Rough figures, taken from calculations and perturbed at random

MgO (space group Fm-3m), substitutional Ga on the Mg site as a nearest neighbour of F substituting for O by approximate HSE06 => charge-conserving binding energy for F_O(+1) + Ga_Mg(-1) → F_O–Ga_Mg(0) 1.32 eV
3C-SiC (space group F-43m), C-on-Si substitution and substitutional O on the C site side by side by approximate HSE06 => fixed-charge binding energy (q = +1) 2.08 eV
bixbyite In2O3, substitutional Sn on the In site as a nearest neighbour of a single H interstitial by approximate HSE06 => binding energy of the neutral pair -0.24 eV
monoclinic HfO2, N at a site normally held by O and the Lu_Hf substitutional defect side by side by approximate HSE06 (remark: the host may rearrange around Lu_Hf–N_O(+3)) => binding energy of the pair in charge state +3 0.84 eV
hexagonal GaN, single Al atom replacing Ga and Al substituting for Ga on neighbouring sites by approximate HSE06 => pair binding energy at total charge 0 0.1 eV
wurtzite ZnO, one Mg atom in place of a host Zn atom paired with F occupying one O site at nearest-neighbour distance by approximate HSE06 => binding energy (positive if they attract) (between neutral defects) 0.04 eV
zinc-blende InP, one Be atom in place of a host In atom paired with substitutional Cd on the In site at nearest-neighbour distance by approximate HSE06 (remark: the host may rearrange around Be_In–Cd_In(0)) => binding energy (positive if they attract) (between neutral defects) -0.01 eV
tetragonal SrTiO3, Mg substituting for Ti next to the La_Sr substitutional defect by approximate HSE06 (remark: sensitive to the host's soft mode; the perfect host can distort, which the reference lacks; the host may rearrange around Mg_Ti(0)) => binding energy for all-neutral constituents 2.04 eV
β-Ga2O3, Si on the Ga sublattice as a nearest neighbour of Fe substituting for Ga by approximate HSE06 => neutral-state association energy 1.36 eV
zinc-blende ZnS, Na_Zn-H_i pair by approximate HSE06 => binding energy (positive if they attract) (between neutral defects) 3.5 eV
θ-Al2O3, interstitial H beside Hf on the Al site by approximate HSE06 => binding energy (positive if they attract) (Hf_Al(+1) + H_i(+1) → Hf_Al–H_i(+2)) 0.04 eV
zinc-blende GaAs, Si on As's site next to Sn on Ga's site by approximate HSE06 => Fermi-level-dependent binding energy at mid-gap 0.72 eV
monoclinic ZrO2, Ge on Zr's site next to Si on Zr's site by approximate HSE06 => binding energy in the neutral charge state 0.39 eV
SiGe, ordered as zinc blende (the real alloy is random), one O atom in an interstitial position next to B occupying one Ge site by approximate HSE06 => binding energy associated with B_Ge(-1) + O_i(0) → B_Ge–O_i(-1) 0.93 eV
zinc-blende BAs, Be_B substitution beside arsenic replacing a boron atom by approximate HSE06 => fixed-charge binding energy (q = 0) 0.73 eV
HfSiO4 (space group I41/amd), Hf vacancy beside F on the O site by approximate HSE06 (remark: the host may rearrange around F_O–v_Hf(+1)) => binding energy of the pair in charge state +1 1.27 eV
Hf0.5Zr0.5O2 in hafnia's polar orthorhombic form, with Hf and Zr in alternate (001) planes, nearest-neighbor pair of a H interstitial and C substituting for O by approximate HSE06 => binding energy for C_O(-2) + H_i(+1) → C_O–H_i(-1) 1.7 eV
hexagonal La2O3, vacancy of O next to a vacancy of O by approximate HSE06 => binding energy (attraction positive) for v_O(-2) + v_O(0) → v_O–v_O(-2) 0.34 eV
germanium, first-neighbour pair formed by F at an interstitial site and the Al_Ge substitutional defect by approximate HSE06 => complex binding energy, Al_Ge(-1) + F_i(+1) → Al_Ge–F_i(0) 1.16 eV
silicon, H at an interstitial site and the Pd_Si substitutional defect side by side by approximate HSE06 => association energy for Pd_Si(0) + H_i(+1) → Pd_Si–H_i(+1) 1.57 eV
wurtzite BeO, H_i interstitial beside the O vacancy by approximate HSE06 => pair binding energy (v_O(-2) + H_i(-1) → v_O–H_i(-3)) 1.01 eV
α-quartz SiO2 (space group P3221), As at a Si site next to a vacant Si site by approximate HSE06 (remark: As_Si–v_Si(+1) may not be converged) => equilibrium binding energy at the valence band's top 0.64 eV
wurtzite AlN, substitutional Ca on the Al site adjacent to one Y atom in place of a host Al atom by approximate HSE06 => neutral binding energy -0.01 eV
C (space group Fd-3m), substitutional Sn on the C site immediately neighbouring Be on the C sublattice by approximate HSE06 => binding energy (attraction positive) for Be_C(-2) + Sn_C(0) → Be_C–Sn_C(-2) -1.1 eV